These calculated values have been blurred a little, so none is exact

At the approximate HSE06 level, a nearest-neighbor pair of Si in place of one Al atom and a Mg atom occupying an Al site in θ-Al2O3 shows a reaction energy gain for Mg_Al(0) + Si_Al(+1) → Mg_Al–Si_Al(+1) of 0.27 eV.

At the approximate HSE06 level, the first-neighbour pair formed by an empty O lattice site and Mg substituting for Hf in polar orthorhombic HfO2 (remark: the host may rearrange around Mg_Hf–v_O(+2)) shows a E(+2/0) − E_VBM of 1.35 eV.

According to approximate HSE06, a complex of Hf in place of one In atom and Sn on the In site in InGaZnO4 [P2/m] (an ordered alloy) has a binding energy for all-neutral constituents of -0.71 eV.

At the approximate HSE06 level, Al on Zr's site next to La on Zr's site in HfZrO4 [Pc] (an ordered alloy) shows an association energy for Al_Zr(-1) + La_Zr(-1) → Al_Zr–La_Zr(-2) of 0.34 eV.

At the approximate HSE06 level, the nearest-neighbour configuration of one C atom in place of a host N atom and one Sc atom in place of a host Ga atom in wurtzite GaN shows a transition level below conduction band (0/-1) of 1.66 eV.